Estimates, from a fitted model

For each compound: ML-estimated volume per atom [Å³]; ML-estimated heat of formation [eV/atom]
Y3Ta2N6, 13.54 -1.68
FeH10I5N2O, 17.59 -0.52
Li5Gd9S5, 23.6 -1.26
Li3Y3Ru3W, 19.42 -0.15
Y6SbO12, 13.57 -3.53
LiCaPH2O5, 10.30 -2.43
Ni2P2Pt (Cmcm), 12.51 -0.54
RbTeNO3H4, 13.81 -0.92
NaTb2PrAs2O10, 13.69 -2.86
CsCr2Pb2F11, 16.20 -2.79
HfGeSe4, 23.9 -0.90
AgCr2H4InO10, 11.65 -1.32
Mn3H12C2P4O16, 10.04 -1.58
Ti3IBr6 (Pa-3), 28.1 -1.37
Rb5Mo21Te23, 27.5 -0.48
K9Li3Pr3B7O21, 14.05 -2.71
Pr2TaTe4Rh8S24, 20.5 -0.72
Cl3F6NbTe, 20.7 -2.09
Ba3Cd8Ni4, 23.6 -0.21
PrVS2O, 17.07 -2.24
SrGa2S4, 23.6 -1.39
TiGe2Ru2, 14.84 -0.55
As7Sn20, 26.2 -0.10
BAg5O4, 14.06 -0.75
Ba2PH5C6SeO7 (P-1), 12.70 -1.23
MnO0.98N0.02, 11.02 -1.97
Zn2PdF6, 12.26 -2.30
RbPb2, 38.1 -0.25
ZnAgSbS4, 22.7 -0.42
Ba2Cu2La2O11Pt2, 13.61 -2.13
Sr3V2S4O3, 19.63 -2.32
Y2TeO2, 19.02 -3.28